Machine-learning estimates, not calculations

With estimated r²SCAN+rVV10, we obtain for tetragonal Hf2Ge (211) on hexagonal Ta2GaC (0001) a work of separation per unit area of 4.51 J m-2. Calculations on the Rh (001)–MoSi-terminated Mo3Si (001) (A15 type) interface with estimated r²SCAN+rVV10 (remark: this method has passed no lab check, and failed one on pairs that react) yield an interface separation energy of 5.08 J m-2. With estimated r²SCAN+rVV10, we obtain for Fm-3m CoSi2(111) on P-3m1 Ba5Ta4O15(0001) (remark: this method failed a lab check: work of separation) a work of separation per unit area of 0.57 J m-2.